Properties predicted by machine learning for known or invented materials

According to ML-r2SCAN+D3, amorphous Se22As9S69 (remark: a learned potential made the glass) has an estimated Eg (without band tails) of 2.15 eV. According to ML-r2SCAN meta-GGA, Na10Li5Mg3N7 in Pm-3m has a modulus of rigidity (G) of 33.8 GPa.